Estimated by a model fitted to DFT

orthorhombic dicobalt silicide (100)/tetragonal rubidium tetrafluoroaluminate (111) interface by ML-predicted r2SCAN+rVV10 (remark: this method failed a lab check: work of separation) -> work of separation 0.83 J/m²
Pm-3m TmAu(111) on Pnma Ni3B(010) by ML-predicted r2SCAN+rVV10 -> work of separation 3.78 J/m²
silver(111)/lanthanum indate (100) by ML-predicted r2SCAN+rVV10 (remark: this method failed a lab check: a work of adhesion's change between two substrates) -> work of separation 0.95 J/m²
hexagonal Hf5Ge3(10-10)/fcc palladium(111) interface by ML-predicted r2SCAN+rVV10 -> work of separation 5.08 J/m²